Compound, Symmetry, Case, Functional, Result
Ca2RhGa2, C2/m, -, ML-r2SCAN, elastic tensor component C33 90 GPa
cubic InSnCuTi, "F-43m, cubic", -, ML-r2SCAN, DOS at EF 0.433 per eV per atom
orthorhombic CuK2P, "Cmcm, orthorhombic", at 300 K, ML-r2SCAN+rVV10, percent of lattice heat conduction due to interband phonon tunneling 7.6
tetragonal TiY5S4, "I4/m, tetragonal", -, ML-r2SCAN, σ_abs/V for a small spherical nanoparticle in water at λ = 400–700 nm 29.6 μm²/μm³